Estimates for ideal, clean interfaces

ZrB12(100) (Fm-3m)/YB12(100) (Fm-3m) junction
functional: ML-r2SCAN+rVV10
work of separation: 5.4 J/m²

Ti3AlC2(0001) (P63/mmc)/MoSi2(101) (I4/mmm) junction
functional: ML-r2SCAN+rVV10
work of separation: 4.2 J/m²